At the ML-r²SCAN+rVV10 level, cubic C₁₀H₁₂S₃ (No. 227) shows a hole mass of 7.0 m_e.
According to ML-r2SCAN meta-GGA, rhombohedral NaSr₆Nb(BO₃)₆ (No. 148) has a hole mass of 11.6 m_e.
At the ML-r²SCAN+rVV10 level, tetragonal BaNbSe₂Cl₄ (No. 129) shows a hole mass of 3.00 m_e.
At the ML-r²SCAN+U+rVV10 level, monoclinic Fr₄MnH₂Cl₄ (No. 4) shows a hole mass of 16.1 m_e.
At the ML-r2SCAN meta-GGA level, Ba2Si5N8 (Pmn21) shows a hole mass of 1.90 m_e.
According to ML-r²SCAN+rVV10, AgZnBSe3 (P21) has a hole mass of 0.95 m_e.
According to ML-r²SCAN+rVV10, orthorhombic C₁₁H₁₇N₅O (No. 26) has a hole mass of 6.4 m_e.
At the ML-r²SCAN+U level, MgMnTi(PO4)3 (P2/m) shows a hole mass of 3.5 m_e.
According to ML-r2SCAN meta-GGA, Ba2InIrO6 (P21/c) has a hole mass of 5.4 m_e.
According to ML-r2SCAN meta-GGA, triclinic Ag₂PdIrF₈ (No. 2) has a hole mass of 4.5 m_e.
According to ML-r2SCAN meta-GGA, orthorhombic TmCuSe₂ (No. 62) has a hole mass of 0.78 m_e.
At the ML-r²SCAN+rVV10 level, rhombohedral Sr₃SnTe₄ (No. 160) shows a hole mass of 0.37 m_e.
According to ML-r²SCAN+rVV10, orthorhombic (PH₄)₂ZnF₄ (No. 62) has a hole mass of 2.15 m_e.
At the ML-r²SCAN+rVV10 level, monoclinic Ge₁₃H₈BrNOS (No. 4) shows a hole mass of 0.99 m_e.
According to ML-r²SCAN+U, monoclinic Cr(OH)Cl₂ (No. 15) has a hole mass of 4.5 m_e.
According to ML-r2SCAN meta-GGA, SrGa2Pb4O10 (C2) has a hole mass of 3.08 m_e.